## monoclinic Pt₃CaP₂ (C2/m)
ML-r2SCAN results
density: 11.4 g/cm³

## tetragonal ordered MgTe₀.₅S₀.₅ (I4̄2d)
ML-r2SCAN+rVV10 and r2SCAN results
elastic constant (C12): 41 GPa

## a-Cu₀.₄₆B₀.₂₃Zr₀.₁₆Ni₀.₁₅
ML-r2SCAN results
remark: a learned potential made the glass
mean bond length: 2.531 Å

## rhombohedral Mn₂V₃Sb₃O₁₄ (R3̄m)
ML-r2SCAN+U results
electron mass (in the ab plane): 3.9 m_e